Rough figures, taken from calculations and perturbed at random

Strontium at a lanthanum site next to a vacancy on the lanthanum site in A-type La2O3 was studied in approximate HSE06 (remark: the host may rearrange around Sr_La–v_La(-2); the host may rearrange around v_La(-1)), where its pair binding energy (Sr_La(-1) + v_La(-1) → Sr_La–v_La(-2)) equals -0.1 eV.
La on Hf's site next to a vacancy of O in polar orthorhombic HfO2 was studied in approximate HSE06, where its fixed-charge binding energy (q = -3) equals 0.38 eV.
Within approximate HSE06, Sb in place of one Si atom next to a Sn_Si substitution in diamond cubic Si is found to have a binding energy (positive if they attract) (Sb_Si(+1) + Sn_Si(0) → Sb_Si–Sn_Si(+1)) of -0.13 eV.
Within approximate r2SCAN, diffusing H interstitials in Mo [Im-3m] (bcc) is found to have a long-range migration barrier (in all three dimensions) of 0.11 eV.
Within approximate HSE06, the first-neighbour pair formed by Al substituting for Ga and a single N vacancy in wurtzite GaN is found to have a stabilization energy of the pair in Al_Ga(0) + v_N(0) → Al_Ga–v_N(0) of -0.23 eV.
Interstitially diffusing Zn in the +2 charge state in SnO2 (rutile) was studied in approximate r2SCAN (remark: The lowest form's or the saddle's largest moves, in the smaller cell and then in HSE06, add up to over 0.8 Å, so HSE06's value is less sure), where its rate-limiting migration barrier (along [0 0 1]) equals 0.2 eV.
Within approximate HSE06, the S_O substitutional defect as a nearest neighbour of one C atom in place of a host O atom in low quartz (SiO2) (remark: the host may rearrange around C_O–S_O(+2)) is found to have a E_C − ε(+2/+1) of 6.32 eV.
A complex of hafnium on the aluminum site and an extra, interstitial oxygen atom in alpha-Al2O3 [R-3c] was studied in approximate HSE06, where its energy gain upon Hf_Al(+1) + O_i(-2) → Hf_Al–O_i(-1) equals 2.32 eV.
Within approximate HSE06, the Al_Zr-La_Zr pair in Hf0.5Zr0.5O2 in hafnia's polar orthorhombic form, with Hf and Zr in alternate (001) planes (remark: the host may rearrange around Al_Zr–La_Zr(0)) is found to have a 0/-2 charge-state transition energy above the VBM of 1.29 eV.
Interstitial tungsten diffusion in Ge [Fd-3m] (diamond-cubic, charge +1, unpaired electrons: 1) was studied in approximate r2SCAN (remark: The search reached its limit of time before it had tried every likely hop, so a lower path is likelier than usual; If the spin changes on the way, to 3 unpaired electrons, the barrier in r2SCAN in the smaller cell could be as low as 0.66 eV), where its diffusion barrier (in all three dimensions) equals 0.87 eV.
A complex of fluorine at an oxygen site and fluorine on the oxygen site in α-SnO [P4/nmm] was studied in approximate HSE06, where its binding energy (positive if they attract) (F_O(+1) + F_O(+1) → F_O–F_O(+2)) equals -0.52 eV.
Within approximate HSE06, the N-on-C substitution immediately neighbouring the C_Si substitutional defect in 4H-SiC is found to have a binding energy (positive if they attract) (C_Si(0) + N_C(+1) → C_Si–N_C(+1)) of -0.01 eV.